Estimated by a model fitted to DFT

surrogate HSE06 predicts that a Hf dopant on a W site next to a Mo dopant on a W site in 2H-WS₂ in P6₃/mmc (remark: shallow levels aren't counted) has a trap level Et − Ev (-2/-1) of 0.6 eV.
surrogate HSE06 gives H at an interstitial site next to K at an interstitial site in diamond (C) (remark: shallow levels aren't counted) a trap level Et − Ev (+1/+2) of 0.53 eV.
ML-estimated HSE06 predicts that a Ta dopant on a C site next to the C self-interstitial in 4H-SiC (remark: shallow levels aren't counted) has a trap level Et − Ev (0/+1) of 1.88 eV.
ML-HSE06 predicts that Be on Zr's site next to Na on Zr's site in ZrSiO4 in I41/amd (remark: shallow levels aren't counted) has a trap level Et − Ev (-3/-2) of 1.87 eV.
ML-HSE06 gives a Hf-on-O antisite defect next to a W dopant on a Hf site in ferroelectric orthorhombic HfO₂ (remark: shallow levels aren't counted) a trap level Et − Ev (-4/-3) of 5.42 eV.
ML-estimated HSE06 predicts that a Be dopant on a Si site next to a Re dopant on a Si site in β-Si₃N₄ (remark: shallow levels aren't counted) has an acceptor ionization energy (-1/0) of 1.88 eV.
ML-predicted HSE06 gives P on O's site next to W on Ge's site in α-quartz GeO2 in P3121 (remark: shallow levels aren't counted) a trap level Et − Ev (+3/+4) of 0.41 eV.
ML-estimated HSE06 gives interstitial Co next to interstitial F in monoclinic ZrO2 in P21/c (remark: shallow levels aren't counted) a trap level Et − Ev (0/+1) of 2.88 eV.
ML-HSE06 predicts that a C dopant on a P site next to a W dopant on an In site in cubic InP in F4̄3m (remark: shallow levels aren't counted) has a trap level Et − Ev (+1/+2) of 0.7 eV.
ML-predicted HSE06 predicts that B on Ga's site next to C on Ga's site in zinc-blende GaAs in F-43m (remark: shallow levels aren't counted) has an acceptor ionization energy (-1/0) of 1.26 eV.
surrogate HSE06 gives a P dopant on a La site next to H at an interstitial site in A-La₂O₃ (remark: shallow levels aren't counted) a trap level Et − Ev (-1/+1) of 4.05 eV.
ML-predicted HSE06 predicts that an Ag dopant on an In site next to a missing Ga atom in CuAu-I ordered InGaAs₂ in P4̄m2 (an ordered alloy) (remark: shallow levels aren't counted) has a trap level Et − Ev (-2/-1) of 0.45 eV.
ML-predicted HSE06 predicts that a Nb dopant on an Al site next to a Zr dopant on an Al site in α-Al₂O₃ in R3̄c (remark: shallow levels aren't counted) has an acceptor ionization energy (-1/0) of 6.66 eV.
ML-estimated HSE06 predicts that a F dopant on a N site next to an Y dopant on a Ga site in wurtzite GaN (remark: shallow levels aren't counted) has a trap level Et − Ev (0/+2) of 2.54 eV.
estimated HSE06 gives Li on Hf's site next to P on Zr's site in HfZrO4 in Pc (an ordered alloy) (remark: shallow levels aren't counted) a trap level Et − Ev (-4/-2) of 4.8 eV.
estimated HSE06 gives As on N's site next to Hf on Al's site in wurtzite AlN in P63mc (remark: shallow levels aren't counted) a trap level Et − Ev (+1/+2) of 0.74 eV.